an Al0.6875Ga0.3125As0.6875P0.3125/MgS1−xSex (x = 0.0625) heterostructure, coherently strained to (001)-oriented ZnSe was studied in ML-HSE06+SOC (remark: this method failed a lab check), where its valence band lineup (first layer measured from the second layer) equals 2.16 eV. Within ML-DFT (r2SCAN), the a-Al2O3/crystalline WReN2 interface, interfacial oxygen 2 nm⁻² (remark: a learned potential made the glass; this method failed a lab check) is found to have an effective metal work function of 5.23 eV. Within ML-r2SCAN+rVV10 with HSE06 band edges, a cubic Y2Ti2O7(110)/paraelectric BaAl2O4(0001) junction is found to have a valence band lineup (film measured from the substrate) of 0.03 eV. a-Ge–As–Te–Se (21 at.% Ge, 3 at.% As, 13 at.% Te and 63 at.% Se) was studied in ML-r2SCAN+rVV10 (remark: a learned potential made the glass), where its Young's modulus E equals 14.3 GPa. LiScP2S6 in P-31c, no. 163 was studied in ML-r2SCAN+rVV10, where its hole effective mass m_p* equals 1.95 m₀. Within ML-DFT (r2SCAN), Na4HfTiO6 in Amm2, no. 38 is found to have an electron band mass of 3.4 m₀. Within ML-DFT (r2SCAN), a film of RhGa on BP(110) is found to have an interfacial energy per unit area (γ_int) of 1.65 J/m². Within ML-DFT (r2SCAN), the a-ZrO2/AuBa interface, interfacial oxygen 4.5 nm⁻² (remark: a learned potential made the glass) is found to have an unrelaxed work of separation of 2.73 J/m². a-In0.75Al0.17Zr0.08Ox was studied in ML-r2SCAN+rVV10 (remark: a learned potential made the glass), where its Young's modulus E equals 114 GPa. Within ML-DFT-PBEsol, Cd2AsI in I-42d is found to have a formation energy from the elements of -0.21 eV atom⁻¹. an In0.25Ga0.75As0.625P0.375/In0.0625Al0.3125Ga0.625As heterostructure, coherently strained to (001)-oriented InAs0.3125P0.6875 was studied in ML-HSE06+SOC (remark: this method failed a lab check), where its conduction band lineup (second layer measured from the first layer) equals 0.22 eV. an InxGa1−xP (x = 0.25)/In0.25Al0.4375Ga0.3125As0.5P0.5 heterostructure, coherently strained to (001)-oriented Al0.125Ga0.875As was studied in ML-HSE06+SOC (remark: this method failed a lab check), where its valence band lineup (first layer measured from the second layer) equals 0.05 eV. TiMn10Pb7Se14O48 in P-31c was studied in ML-r2SCAN+U, where its formation energy from the elements equals -1.43 eV atom⁻¹. Within ML-r2SCAN+U, Sr3FeZr2O9 in P-3m1, no. 164 is found to have a shear modulus of 90 GPa. LaScO3 (001) in Pnma, no. 62 (from the bulk band edges) was studied in ML-hybrid DFT (HSE06), where its ionisation energy equals 6.64 eV. a MgS0.4375Se0.5Te0.0625/ZnxCd1−xSe (x = 0.8125) heterostructure, coherently strained to (001)-oriented Zn0.0625Cd0.9375S was studied in ML-HSE06+SOC (remark: this method failed a lab check), where its valence band lineup (first layer measured from the second layer) equals -0.68 eV.